1. Ti3Pd5/Si (110), with interfacial As: ML-r2SCAN specific interface energy γi 0.0 J m-2
2. MoPt2Si3/AlGaN2 (000-1): ML-r2SCAN specific interface energy γi 1.3 J m-2
3. MoB/ZnO (000-1): ML-r2SCAN specific interface energy γi 1.2 J m-2
4. Re/diamond (110): ML-r2SCAN specific interface energy γi 4.1 J m-2
5. Mo2N/3C-SiC (001): ML-r2SCAN specific interface energy γi 1.1 J m-2
6. TaGe2/Cd2SeTe (001): ML-r2SCAN specific interface energy γi 1.2 J m-2
7. AuPb2/N-terminated diamond (110): ML-r2SCAN specific interface energy γi 5.1 J m-2
8. NbRh3 on 4H-SiC(000-1): ML-r2SCAN specific interface energy γi 0.8 J m-2
9. Ti2N/Si (001), with interfacial B: ML-r2SCAN specific interface energy γi 1.1 J m-2
10. Pd3Sn/AlGaN2 (000-1): ML-r2SCAN specific interface energy γi 2.0 J m-2
11. LaPt5/ZnS (001): ML-r2SCAN specific interface energy γi 0.4 J m-2
12. RhTe2/In2AsP (110): ML-r2SCAN specific interface energy γi 0.5 J m-2